orthorhombic Lu₂MnS₄ (Pnn2, No. 34); ML-r²SCAN+rVV10; vibrational Helmholtz free energy at 200 K 12.4 meV per atom
ScTi5GaIr3Ru3 (Cmc21); ML-DFT-r2SCAN; vibrational Helmholtz free energy at 200 K 18.1 meV per atom
orthorhombic MoPo₂O₇ (Pmn2₁, No. 31); ML-DFT-r2SCAN; vibrational Helmholtz free energy at 200 K 46.6 meV per atom
monoclinic Y₇HfMn₁₄H₈Rh₂ (C2/m, No. 12); ML-DFT-r2SCAN; vibrational Helmholtz free energy at 200 K 41.8 meV per atom
orthorhombic lanthanum tungsten nitride (Cmcm, No. 63); ML-DFT-r2SCAN; vibrational Helmholtz free energy at 200 K 55.1 meV per atom
orthorhombic YGeSi (Cmcm, No. 63); ML-DFT-r2SCAN; vibrational Helmholtz free energy at 200 K 11.8 meV per atom
monoclinic C₉H₇TaO₄Fe (C2/c, No. 15); ML-r²SCAN+rVV10; vibrational Helmholtz free energy at 200 K 176.1 meV per atom
hexagonal tungsten sulfide selenide (P6̄m2, No. 187); ML-r²SCAN+rVV10; vibrational Helmholtz free energy at 200 K 27.9 meV per atom
orthorhombic Mg₃AsN (Pnma, No. 62); ML-DFT-r2SCAN; vibrational Helmholtz free energy at 200 K 39.7 meV per atom
trigonal SrPtSbO₆ (P312, No. 149); ML-DFT-r2SCAN; vibrational Helmholtz free energy at 200 K 52.6 meV per atom
triclinic Nd₃ScCr₄Se₁₂ (P1̄, No. 2); ML-DFT-r2SCAN; vibrational Helmholtz free energy at 200 K 3.6 meV per atom
NaAlAs2O7 (P21/c); ML-DFT-r2SCAN; vibrational Helmholtz free energy at 200 K 69.5 meV per atom
Nd3AlO6 (R-3); ML-DFT-r2SCAN; vibrational Helmholtz free energy at 200 K 49.1 meV per atom
monoclinic strontium hexafluorozirconate (P2₁/c, No. 14); ML-DFT-r2SCAN; vibrational Helmholtz free energy at 200 K 30.2 meV per atom
trigonal CaLa₂Al₃O₉ (P3̄c1, No. 165); ML-DFT-r2SCAN; vibrational Helmholtz free energy at 200 K 57.6 meV per atom
tetragonal Mg₆AuGa (I4/mmm, No. 139); ML-DFT-r2SCAN; vibrational Helmholtz free energy at 200 K 6.2 meV per atom